Surrogate-model predictions.

We ran ML-HSE06 on the (1 0 0) NaSr₄Si₄N₈F surface (P4nc) (from the bulk band edges) and found that its E_vac − E_VBM is 3.43 eV.
We ran ML-r2SCAN+rVV10 on Fm-3m TaC(100) on P42/mnm GeO2(100) (remark: this method failed a lab check) and found that its work of separation is 1.39 J/m^2.
We ran ML-r2SCAN with HSE06's shift on melt-quenched amorphous 70.9Ta₂O₅–29.1SrO (mol%) (remark: a learned potential made the glass; this method failed a lab check) and found that its predicted Tauc bandgap Eg is 4.72 eV.
When the (001) surface of YBi2O4Cl (P4/mmm) is calculated with ML-r2SCAN+rVV10, the E_vac − E_VBM is 7.03 eV.
We ran ML-r2SCAN+rVV10 on Sr3SF3 (R-3) and found that its enthalpy of formation is -3.37 eV/atom.
When ThMg6NbMo2N11 (P-1) is calculated with ML-r2SCAN, the K0 is 135 GPa.
We ran ML-r2SCAN on the InGaP₂(001)–OsO₂ interface and found that its interface energy per unit area is -1.59 J/m^2.
We ran ML-r2SCAN with HSE06's shift on melt-quenched amorphous Sb₇As₆Te₈₇ (remark: a learned potential made the glass; this method failed a lab check) and found that its predicted Tauc bandgap Eg is 0.48 eV.